Note that the room-temperature ML-estimated bulk modulus of PSI is 8.7 GPa. Note that the room-temperature ML-estimated bulk modulus of Ca3Fe0.5Ga0.5RhO6 is 106 GPa. Note that the room-temperature ML-estimated bulk modulus of BaMn2O5 is 123 GPa. Note that the room-temperature ML-estimated bulk modulus of KInCr4O8 is 226 GPa. Note that the room-temperature ML-estimated bulk modulus of SnGe2Se4 [R-3m] is 28.4 GPa. Note that the room-temperature ML-estimated bulk modulus of Y3Zr2Te13 is 39.4 GPa. Note that the room-temperature ML-estimated bulk modulus of TaH is 239 GPa. Note that the room-temperature ML-estimated bulk modulus of TiNbPdC is 200 GPa. Note that the room-temperature ML-estimated bulk modulus of CsEuFe4P4 is 67 GPa.